Surrogate-model predictions

We ran ML-predicted r2SCAN+rVV10 on tetragonal RbN₃(100)/hexagonal CdSe(10-10) and found that its work of separation is 0.34 J/m².
When B1 NdTe(100)/MgCu2-type HfMo₂(111) is calculated with ML-predicted r2SCAN+rVV10, the work of separation is 2.44 J/m².
When rhombohedral TlSbTe₂(10-14)/orthorhombic AlTaO₄(010) is calculated with ML-predicted r2SCAN+rVV10, the work of separation is 0.64 J/m².
We ran ML-predicted r2SCAN+rVV10 on body-centered cubic Ta(111)/hexagonal Sm(0001) and found that its work of separation is 3.18 J/m².
We ran ML-predicted r2SCAN+rVV10 on orthorhombic BaCl₂(100)/NaCl-type LiI(100) and found that its work of separation is 0.33 J/m².
When Fm-3m GeTe(111) on I41/amd GdVO4(100) is calculated with ML-predicted r2SCAN+rVV10, the work of separation is 0.43 J/m².
We ran ML-predicted r2SCAN+rVV10 on Fm-3m Au(110) on I-42d MgSiAs2(001) (remark: this method failed a lab check: work of separation) and found that its work of separation is 1.97 J/m².
When hexagonal MgB₂(10-11)/rhombohedral KDyS₂(10-14) is calculated with ML-predicted r2SCAN+rVV10 (remark: this method failed a lab check: work of separation), the work of separation is 0.98 J/m².
When tetragonal WSi₂(110)/cubic ScPt₃(110) is calculated with ML-predicted r2SCAN+rVV10, the work of separation is 4.66 J/m².
When cubic MgAl₂O₄(100)/orthorhombic K₂PtS₂(001) is calculated with ML-predicted r2SCAN+rVV10, the work of separation is 0.7 J/m².
We ran ML-predicted r2SCAN+rVV10 on R-3c LaCuO3(10-14) on Fm-3m ThO2(110) (remark: this method failed a lab check: work of separation) and found that its work of separation is 1.58 J/m².
We ran ML-predicted r2SCAN+rVV10 on tetragonal Rb₂HgO₂(101)/t-HfO₂(101) and found that its work of separation is 0.3 J/m².
We ran ML-predicted r2SCAN+rVV10 on P6222 TaGe2(0001) on F-43m BeS(110) (remark: this method failed a lab check: work of separation) and found that its work of separation is 0.75 J/m².
We ran ML-predicted r2SCAN+rVV10 on orthorhombic YGe₃(001)/rhombohedral CsICl₂(11-20) (remark: this method failed a lab check: work of separation) and found that its work of separation is 0.72 J/m².
We ran ML-predicted r2SCAN+rVV10 on the Ir(001)/IrO₂(100) (rutile type) interface (remark: this method has passed no lab check, and failed one on pairs that react) and found that its work of separation is 3.47 J/m².
We ran ML-predicted r2SCAN+rVV10 on delafossite PtCoO₂(11-20)/B1 MgO(100) (remark: this method failed a lab check: work of separation) and found that its work of separation is 1.07 J/m².
We ran ML-predicted r2SCAN+rVV10 on P21/c Co2Al9(101) on P63/mmc Ru(0001) and found that its work of separation is 4.23 J/m².
When the Be(0001)/Ga₂O₃(010) (β-gallia structure) interface is calculated with ML-predicted r2SCAN+rVV10 (remark: this method failed a lab check: a work of adhesion's change between two substrates), the work of separation is 2.29 J/m².
When body-centered cubic Mo(110)/tetragonal Nb₅Si₃(101) is calculated with ML-predicted r2SCAN+rVV10, the work of separation is 4.45 J/m².
We ran ML-predicted r2SCAN+rVV10 on Pnma NiGe(001) on R-3m PdCoO2(0001) and found that its work of separation is 4.16 J/m².
We ran ML-predicted r2SCAN+rVV10 on anti-ThCr2Si2-type Gd₂BiO₂(103)/tetragonal Hf₃Te₂(001) and found that its work of separation is 0.52 J/m².
When cubic RuAl(100)/cubic V₃Ge(100) is calculated with ML-predicted r2SCAN+rVV10, the work of separation is 6.03 J/m².
When rhombohedral RbSmO₂(10-14)/orthorhombic CsO(011) is calculated with ML-predicted r2SCAN+rVV10, the work of separation is 0.26 J/m².
When hexagonal Hf(10-10)/rhombohedral Ga₃PO₇(11-20) is calculated with ML-predicted r2SCAN+rVV10 (remark: this method failed a lab check: work of separation), the work of separation is 4.07 J/m².